In1 Sc1 Zn1 [P6_3/mmc, No. 194] by ML-DFT-r2SCAN => energy of formation -0.42 eV/atom
Cu2 O4 W1 [I-42m, No. 121], Te_O defect by ML-r²SCAN+rVV10 with HSE06 band edges (remark: further charges may be stable) => transition level above valence band (0/-1) 1.95 eV
Rh(111) on MgAl2O4(001) (spinel structure) by ML-r²SCAN+rVV10 with HSE06 band edges => electron barrier 3.63 eV
Ac2SnAt2 [R-3m] by ML-DFT-r2SCAN (remark: without LO-TO splitting) => top optical phonon 136 cm-1
a-Al-Ta-Ti-O (cation ratio Al:Ta:Ti = 64:32:4) by ML-r²SCAN+rVV10 (remark: a learned potential made the glass) => density 5.25 g/cm³
a-Si22.7Mg20.2O40N17.1 by ML-DFT-r2SCAN (remark: a learned potential made the glass) => static dielectric constant 8.4
K2Sr2Ti2Sn2WO12 [C2] by ML-DFT-r2SCAN => energy of formation -2.62 eV/atom
YRh2 on BP(001) by ML-r²SCAN with HSE06 band edges (remark: this method failed a lab check) => electron barrier 1.09 eV
film of cubic AlAs(100) on cubic MgIn2S4(100) by ML-r²SCAN+rVV10 (remark: this method failed a lab check) => work of separation 2.26 J/m²
(30-1)-oriented Ca3 Ga2 P4 surface [C2/c, No. 15], from the bulk band edges by ML-DFT-HSE06 => ionization energy 4.01 eV
Al4 Au1 Ba2 Ir1 [P4/m, No. 83] by ML-DFT-r2SCAN => bulk modulus 57 GPa
TaTcC [P-62m], neutral Ta vacancy, Ta-rich by ML-DFT-r2SCAN => defect formation energy 3.25 eV
amorphous hafnium-antimony-tellurium-sulfur (21 at.% Hf, 54 at.% Sb, 18 at.% Te and 7 at.% S) by ML-r²SCAN+rVV10 (remark: a learned potential made the glass) => density 7.26 g/cm³
Ba1 Ru1 Y3 [Fm-3m, No. 225] by ML-DFT-r2SCAN => energy of formation -0.10 eV/atom
Be1 Hf6 N2 [P-31m, No. 162], neutral V_Be defect, Be-rich by ML-DFT-r2SCAN => defect formation energy 1.70 eV
amorphous germanium-antimony-tellurium (18 at.% Ge, 12 at.% Sb and 70 at.% Te) by ML-r²SCAN+rVV10 (remark: a learned potential made the glass) => Young's modulus 20.9 GPa